compound & space group & method & hole mass [m_e] \\
\hline
TlPb$_{2}$VBr$_{8}$ & P$\bar{1}$, #2 & ML-r2SCAN+U+rVV10 & 3.01 \\